Approximate values from a learned model for real and hypothetical materials (not first-principles results):

We ran ML-r2SCAN with HSE06 band edges on AlGaN₂ (0001) with a WP₂ overlayer (remark: this method failed a lab check) and found that its electron barrier is 1.6 eV.
When Si (001) with a RhBi overlayer, with interfacial C is calculated with ML-r2SCAN with HSE06 band edges (remark: this method failed a lab check), the electron barrier is 0.6 eV.
When SiGe (110) with a ScNiSi overlayer is calculated with ML-r2SCAN with HSE06 band edges (remark: this method failed a lab check), the electron barrier is 0.5 eV.
When Ge (110) with a RhSn₂ overlayer is calculated with ML-r2SCAN with HSE06 band edges (remark: this method failed a lab check), the electron barrier is 0.6 eV.
We ran ML-r2SCAN with HSE06 band edges on WNi4 on GaAs(110) (remark: this method failed a lab check) and found that its electron barrier is 0.6 eV.
When Mo3Ge on AlGaN2(0001) is calculated with ML-r2SCAN with HSE06 band edges (remark: this method failed a lab check), the electron barrier is 1.6 eV.
When Ge (001) with a HfOs overlayer is calculated with ML-r2SCAN with HSE06 band edges (remark: this method failed a lab check), the electron barrier is 0.4 eV.
When In₂AsP (110) with a CuAl overlayer is calculated with ML-r2SCAN with HSE06 band edges (remark: this method failed a lab check), the electron barrier is -0.1 eV.